| Crystal | Symmetry | System | Functional | Remark | Result |
|---|---|---|---|---|---|
| BeNi3B | Pm, no. 6 | - | ML-r²SCAN | - | enthalpy of formation -0.3 eV/atom |
| (11-21)-oriented Eu3P6O6N8 surface | P-3, no. 147 | from the bulk band edges | ML-HSE06 | - | IP 4.9 eV |
| CaGeN2 | Cmce, no. 64 | - | ML-HSE06 | - | ε_∞ 4.9 |
| In0.25Al0.1875Ga0.5625As/ZnTe0.375S0.625, coherently strained to (110)-oriented GaAs | - | - | ML-HSE06 + spin-orbit coupling | this method failed a lab check | E_v(In0.25Al0.1875Ga0.5625As) - E_v(ZnS0.625Te0.375) 0.6 eV |
| Ga2AgZrSi | Imm2, no. 44 | - | ML-r²SCAN | - | modulus of rigidity 44 GPa |
| CuSr2AsTe | P6_3/mmc, no. 194 | - | ML-r²SCAN | - | static dielectric constant κ 15 |
| amorphous Si58Al37Y5 oxynitride with 62% N | - | - | ML-r2SCAN+rVV10 | a learned potential made the glass | mass density ρ_m 3.1 g/cm^3 |
| amorphous Sb31As15Te54 | - | - | ML-r2SCAN with HSE06's shift | a learned potential made the glass; this method failed a lab check | predicted E_Tauc 0.6 eV |
| Ra4Co4SeO13 | P-4m2 | - | ML-r²SCAN | without LO-TO splitting | highest phonon wavenumber at q = 0 (without LO–TO splitting) 736 cm⁻¹ |
| AgSrSbSe3 | P2_1/m, no. 11 | - | ML-HSE06, on the structure from r2SCAN+rVV10 | - | high-frequency dielectric constant (HSE06) 9 |
| PbGeSe3 | R3c, no. 161 | - | ML-G0W0 with spin-orbit coupling | - | predicted VBM–CBM gap 1.4 eV |
| ω-Hf | - | Au in dilute solid solution | ML-r²SCAN | - | E_sol relative to the pure solute element -0.5 eV |
| AgGaSe2 | I-42d | Ag on Ga's site, in the growth that favours it most | ML-r2SCAN+rVV10 with HSE06 band edges | further charges may be stable | formation energy (E_F = E_g/2) 0.9 eV |
| (11-22)-oriented epsilon-TiO surface | - | - | ML-r2SCAN+rVV10 | - | workfunction 3.5 eV |
| MgCa2TeS2 | P-3m1, no. 164 | calcium–magnesium anti-site defect pair, charge: 0 | ML-r²SCAN | - | energy cost of swapping two nearby atoms 0.0 eV |
| amorphous As13In10Se77 | - | - | ML-r2SCAN with HSE06's shift | a learned potential made the glass; this method failed a lab check | predicted E_Tauc 1.4 eV |
| wurtzite-derived Zn2PN3 | - | lithium replacing zinc, at the chemical potential limit most favorable to the defect | ML-r2SCAN with HSE06 band edges | further charges may be stable | formation energy (E_F = E_g/2) 0.3 eV |
| WRu2TlBrO8 | P3, no. 143 | vacant oxygen site | an ML model of the study of a defect (r2SCAN+rVV10, against HSE06's band edges) | further charges may be stable | E_form (mid-gap Fermi level, growth conditions favoring the defect) 1.7 eV |
| BaSi6 contact on Si(100), with W segregated at the interface | - | - | ML-r²SCAN | - | interfacial energy 0.6 J m⁻² |
| Ti4Ru3Pd9 | Amm2 | - | ML-r²SCAN | - | bulk elastic modulus 211 GPa |
| Sb3VSe4 | P-43m, no. 215 | antimony–vanadium anti-site defect pair, charge: 0 | ML-r²SCAN | - | energy cost of swapping two nearby atoms 1.4 eV |
| SrSnO3/KNb0.25Ta0.75O3, coherently strained to (001)-oriented KTaO3 | - | - | an ML model of a dielectric-dependent hybrid + spin-orbit coupling | this method failed a lab check | E_v(SrSnO3) - E_v(KTa0.75Nb0.25O3) -0.5 eV |
| ZrSiSe/ML PdS2 | - | - | ML-r2SCAN+rVV10 with HSE06 band edges | this method failed a lab check | n-type Schottky barrier 0.9 eV |
| (100)-oriented Mn5CuS8 surface | F-43m, no. 216 | - | ML-RPBE | - | oxygen adsorption energy calculated with the RPBE functional 1.5 eV |